Ca$_3$Mn$_3$Bi$_2$Sb$_9$ in Pbcm was studied in ML-DFT-PBEsol, where its shear modulus equals 29.6 GPa.
Within ML-DFT-r2SCAN, Ti$_3$Ga in I$\bar{4}$ is found to have a shear modulus of 55 GPa.
CuPd$_2$F$_6$ in C2/m was studied in ML-DFT-r2SCAN, where its shear modulus equals 15.2 GPa.
Within ML-DFT-r2SCAN, RhCu$_2$Ga$_7$ in P4/mnc is found to have a shear modulus of 48.3 GPa.
MnSc6Au in C2 was studied in ML-DFT-r2SCAN, where its shear modulus equals 32.8 GPa.
Within ML-DFT-r2SCAN, calcium thiogallate (CaGa$_2$S$_4$) in Cc is found to have a shear modulus of 18.7 GPa.
Ac$_2$Be$_2$Ga$_5$Sn$_2$N$_{11}$ in Pmn2$_1$ was studied in ML-DFT-r2SCAN, where its shear modulus equals 85 GPa.
Within ML-DFT-r2SCAN, La$_6$VBi$_2$ in P$\bar{6}$2m is found to have a shear modulus of 21.7 GPa.
Pd2InO3F in P4/nmm was studied in ML-DFT-r2SCAN, where its shear modulus equals 39.3 GPa.
Within ML-DFT-r2SCAN, Sc$_2$NiSi in P2$_1$/m is found to have a shear modulus of 56 GPa.
Within ML-DFT-r2SCAN, Sc3Bi2O in P4/nmm is found to have a shear modulus of 33.2 GPa.
Within ML-r²SCAN+U, Cr$_{16}$Re$_7$TcNi$_8$O$_{48}$ in P2$_1$/m is found to have a shear modulus of 99 GPa.
NiCu4Zn3 in Immm was studied in ML-DFT-r2SCAN, where its shear modulus equals 49 GPa.
Au$_2$AlO$_2$ in P$\bar{3}$m1 was studied in ML-DFT-r2SCAN, where its shear modulus equals 62 GPa.
Within ML-DFT-r2SCAN, Ca$_2$CuAl in Fm$\bar{3}$m is found to have a shear modulus of 22.0 GPa.
Pd$_4$PtMn$_2$Al in Pbam was studied in ML-r²SCAN+rVV10, where its shear modulus equals 69 GPa.
Sc$_3$Ti$_3$CrPt$_4$ in P$\bar{6}$2m was studied in ML-DFT-r2SCAN, where its shear modulus equals 46.8 GPa.
Ga4As2S3 in R-3m was studied in ML-r²SCAN+D4, where its shear modulus equals 22.4 GPa.
Bi3Te5Pb5W in Imm2 was studied in ML-DFT-r2SCAN, where its shear modulus equals 17.9 GPa.
Within ML-DFT-r2SCAN, KScGaCuPt$_4$ in I4mm is found to have a shear modulus of 35.6 GPa.
Within ML-DFT-r2SCAN, YPdTl in P2 is found to have a shear modulus of 25.9 GPa.
Within ML-DFT-r2SCAN, NbPdAu in Imm2 is found to have a shear modulus of 76 GPa.
Within ML-DFT-r2SCAN, Hf$_2$Ta$_4$Si$_3$C$_2$N$_{16}$ in C2 is found to have a shear modulus of 71 GPa.
Within ML-DFT-r2SCAN, Zr2Ta2Zn2FeSn3Au in Cmcm is found to have a shear modulus of 63 GPa.